# Output of a DFT surrogate for materials that may not exist (not calculations)

ML-r2SCAN with HSE06 band edges gives Er5Si3 on Si(111), with segregated Sb (remark: this method failed a lab check; 4f levels left out) a barrier height Φ$_{Bp}$ of 0.83 eV.

ML-r2SCAN+U gives Bi$_6$Mn$_3$TiCa$_4$O$_{17}$ [P4$_2$/mbc, tetragonal] a hole effective mass along c of 4.3 m_e.

ML-DFT (r2SCAN) gives SrRb$_2$GeO$_4$ [I$\bar{4}$, tetragonal] an electron eff. mass (ab plane) of 0.45 m_e.

ML-DFT (r2SCAN) predicts that Co$_3$AgSr$_3$ [C2/m, monoclinic] has a density of states at the Fermi level with spin-orbit coupling of 0.469 per eV per atom.